CdHf2N [P63/mmc] was studied in ML-DFT-r2SCAN, where its formation energy equals -1.04 eV/atom.